Estimates for ideal, clean interfaces

| Compound | Theory | Remark | Interfacial work of separation [J/m²] |
|---|---|---|---|
| Al (111)/BaHI (001) interface | ML-r2SCAN+rVV10 | this method failed a lab check: work of separation | 0.3 |
| Pmc21 ScAlN2(110) [wurtzite (10-10)] on R-3c GaF3(10-14) | ML-r2SCAN+rVV10 | - | 2.7 |
| PrCd (110)/Ca2Ta2O7 (110) interface | ML-r2SCAN+rVV10 | this method failed a lab check: work of separation | 1.2 |
| Gd2BiO2 (103)/Ni3P (110) interface | ML-r2SCAN+rVV10 | - | 1.5 |
| Nb (110) in contact with Ti-terminated orthorhombic perovskite-type CaTiO3 (010) | ML-r2SCAN+rVV10 | this method failed a lab check: a work of adhesion's change between two substrates | 2.5 |
| YbPd (111)/PtGe2 (110) interface | ML-r2SCAN+rVV10 | - | 2.8 |
| Be (10-11)/TlInTe2 (110) interface | ML-r2SCAN+rVV10 | this method failed a lab check: work of separation | 1 |
| Pnma TiB(001) on Pm-3m Ti3AlN(110) | ML-r2SCAN+rVV10 | - | 5.6 |
| TbMg (110)/trigonal Si3N4 (10-10) interface | ML-r2SCAN+rVV10 | this method failed a lab check: work of separation | 3.2 |
| Ca (110)/Co2MnSi (110) interface | ML-r2SCAN+rVV10 | - | 2.3 |
| Pd2Si (0001)/NiSi2 (111) interface | ML-r2SCAN+rVV10 | - | 3 |
| R-3m RbDyO2(0001) on Fm-3m YN(100) | ML-r2SCAN+rVV10 | - | 0.2 |
| Pm-3m PdCu3(111) on Fd-3m PrMg2(111) | ML-r2SCAN+rVV10 | - | 2.6 |
| Cu (111)/ZnCl2 (010) interface | ML-r2SCAN+rVV10 | this method failed a lab check: work of separation | 0.7 |
| Ti2AlN (10-10)/MgPd (100) interface | ML-r2SCAN+rVV10 | - | 2.2 |
| LaCd (110)/Ti3InN (100) interface | ML-r2SCAN+rVV10 | - | 2.1 |
| Cs2TeCl6 (110)/ScF3 (110) interface | ML-r2SCAN+rVV10 | - | 0.3 |
| BaMoO3 (111)/MoC (11-20) interface | ML-r2SCAN+rVV10 | - | 3.9 |
| P42/mnm TaO2(100) on Pnnm PtGe2(010) | ML-r2SCAN+rVV10 | - | 0.8 |
| 1T'-MoTe2 (001)/cubic GaN (110) interface | ML-r2SCAN+rVV10 | this method failed a lab check: work of separation | 0.5 |
| SiC (110) (F-43m)/BeO2H2 (001) interface | ML-r2SCAN+rVV10 | - | 2.3 |
| Bi4Ge3O12 (110)/CdCN2 (01-12) interface | ML-r2SCAN+rVV10 | - | 0.8 |
| Pmn21 Cu3AsS4(010) on P42/mnm GeO2(110) | ML-r2SCAN+rVV10 | - | 0.7 |
| Zr(0001) on HfO2(−111) (baddeleyite structure) | ML-r2SCAN+rVV10 | this method failed a lab check: a work of adhesion's change between two substrates | 2.3 |